At the ML-r²SCAN level, Au6Ba3Ce3Pd4 (#221) shows a reflectance (λ = 550 nm) of 44.0 %.
According to ML-r²SCAN, Cu3Pd4Zn (#139) has a reflectance (λ = 550 nm) of 60.1 %.
According to ML-r²SCAN+rVV10, Ir2S3Sb3 (#139) has a reflectance (λ = 550 nm) of 41.5 %.
According to ML-r²SCAN, Au3Be7Mg (#167) has a reflectance (λ = 550 nm) of 51.2 %.
According to ML-r²SCAN, CaPdSn (#44) has a reflectance (λ = 550 nm) of 52.4 %.
At the ML-r²SCAN level, La3Ti3Ge2Ru4Au8 (Cm) shows a reflectance (λ = 550 nm) of 54.1 %.
At the ML-r²SCAN level, Sc3Co6Bi3Ir10Pd3 (Amm2) shows a reflectance (λ = 550 nm) of 58.5 %.
At the ML-r²SCAN level, Ce3Pt4SmZn8 (#47) shows a reflectance (λ = 550 nm) of 56.0 %.
According to ML-r²SCAN, CuSi3Sn (#10) has a reflectance (λ = 550 nm) of 49.2 %.
At the ML-r²SCAN level, Ca2ScAg7Ge3 (I-4m2) shows a reflectance (λ = 550 nm) of 55.5 %.
According to ML-r²SCAN, La2Ru3Ga5 (P-1) has a reflectance (λ = 550 nm) of 51.1 %.
According to ML-r²SCAN, Ir6NbV (#123) has a reflectance (λ = 550 nm) of 65.6 %.
At the ML-r²SCAN level, As5MgSi2 (#71) shows a reflectance (λ = 550 nm) of 38.0 %.
According to ML-r²SCAN, Ag2Ga2Si (#107) has a reflectance (λ = 550 nm) of 69.8 %.
At the ML-r²SCAN level, CaPdSi (Pnma) shows a reflectance (λ = 550 nm) of 46.6 %.
According to ML-r²SCAN, Ni6SiY12 (#204) has a reflectance (λ = 550 nm) of 52.8 %.